Machine-learning estimates, not calculations

According to ML-r²SCAN+rVV10, In (101) deposited on Pd4S (001) has a work of separation per unit area of 3.06 J m-2. At the ML-r²SCAN+rVV10 level, Mo3Si (100) deposited on hexagonal Co (10-10) shows a work of separation per unit area of 4.04 J m-2. According to ML-r²SCAN+rVV10, I4/mmm ZrH2(112) on P6222 TaGe2(10-10) has a work of separation per unit area of 3.21 J m-2. According to ML-r²SCAN+rVV10, Nb3Se4 (10-10) deposited on Ba2ZrS4 (001) (remark: this method failed a lab check: work of separation) has a work of separation per unit area of 0.93 J m-2. According to ML-r²SCAN+rVV10, I4/mcm Hf2Ge(211) on Cmce CoGe2(201) has a work of separation per unit area of 3.02 J m-2. According to ML-r²SCAN+rVV10, Fe (100) deposited on Ti3Al (10-10) has a work of separation per unit area of 4.76 J m-2. According to ML-r²SCAN+rVV10, La2BiO2 (101) deposited on W2C (111) has a work of separation per unit area of 2.57 J m-2. According to ML-r²SCAN+rVV10, P63/mcm Zr5Al3C(10-10) on Fd-3m PrPt2(100) has a work of separation per unit area of 3.37 J m-2. According to ML-r²SCAN+rVV10, Hf (10-11) deposited on ZrS2 (0001) (remark: this method failed a lab check: work of separation) has a work of separation per unit area of 2.29 J m-2. At the ML-r²SCAN+rVV10 level, Pd2Ge (11-21) deposited on WC (10-11) shows a work of separation per unit area of 3.24 J m-2. At the ML-r²SCAN+rVV10 level, Fd-3m C(111) on P-3m1 HfS2(0001) shows a work of separation per unit area of 0.68 J m-2. According to ML-r²SCAN+rVV10, ZrC (100) deposited on Ca4Bi2O (001) (remark: this method failed a lab check: work of separation) has a work of separation per unit area of 0.89 J m-2. According to ML-r²SCAN+rVV10, I41/amd Sn(110) on P63/mmc CuS(0001) has a work of separation per unit area of 1.08 J m-2. According to ML-r²SCAN+rVV10, YH2 (111) deposited on Sr2NBr (10-14) (remark: this method failed a lab check: work of separation) has a work of separation per unit area of 0.5 J m-2. At the ML-r²SCAN+rVV10 level, Al (111) on top of rutile-structured MgF2 (101) (remark: this method failed a lab check: a work of adhesion's change between two substrates) shows an interface separation energy of 0.33 J m-2. According to ML-r²SCAN+rVV10, Na (110) deposited on Bi2Te3 (0001) (remark: this method failed a lab check: work of separation) has a work of separation per unit area of 0.77 J m-2. At the ML-r²SCAN+rVV10 level, Cmcm NbB(010) on Pbca ZnSb(010) (remark: this method failed a lab check: work of separation) shows a work of separation per unit area of 2.69 J m-2. At the ML-r²SCAN+rVV10 level, Sn (110) deposited on SrPd5 (11-21) shows a work of separation per unit area of 2.82 J m-2. According to ML-r²SCAN+rVV10, TaAs (101) deposited on ScSi (111) has a work of separation per unit area of 2.37 J m-2. According to ML-r²SCAN+rVV10, ScGe2 (010) deposited on BiOCl (001) (remark: this method failed a lab check: work of separation) has a work of separation per unit area of 1.08 J m-2. At the ML-r²SCAN+rVV10 level, CuAl (10-1) deposited on TiB (101) shows a work of separation per unit area of 3.88 J m-2. According to ML-r²SCAN+rVV10, Pt3Si (10-1) deposited on RbNdO2 (10-14) (remark: this method failed a lab check: work of separation) has a work of separation per unit area of 1.39 J m-2. According to ML-r²SCAN+rVV10, LiOH (001) deposited on BeTe (110) has a work of separation per unit area of 0.18 J m-2. According to ML-r²SCAN+rVV10, CuZn (110) on top of fluorite-structured CdF2 (110) (remark: this method failed a lab check: a work of adhesion's change between two substrates) has an interface separation energy of 1.13 J m-2. According to ML-r²SCAN+rVV10, Sr2GeSe4 (010) deposited on cubic GeTe (110) has a work of separation per unit area of 0.48 J m-2. According to ML-r²SCAN+rVV10, ThN (100) deposited on AlGaN2 (110) [wurtzite (10-10)] (remark: this method failed a lab check: work of separation) has a work of separation per unit area of 2.06 J m-2. At the ML-r²SCAN+rVV10 level, Sn (110) deposited on LiTl (100) shows a work of separation per unit area of 1.24 J m-2. According to ML-r²SCAN+rVV10, HfO2 (011) (Pbca) deposited on La4Ti3O12 (0001) has a work of separation per unit area of 1.74 J m-2. At the ML-r²SCAN+rVV10 level, LuRh2 (100) deposited on V3Si (100) shows a work of separation per unit area of 4.8 J m-2. According to ML-r²SCAN+rVV10, I-42d ZnGeP2(101) on I-42d ZnCN2(110) has a work of separation per unit area of 0.73 J m-2. According to ML-r²SCAN+rVV10, Pm (0001) deposited on MgF2 (110) (remark: this method failed a lab check: work of separation) has a work of separation per unit area of 0.9 J m-2. At the ML-r²SCAN+rVV10 level, Pnnm CrB4(101) on P-3m1 Sc2C(0001) shows a work of separation per unit area of 3.97 J m-2.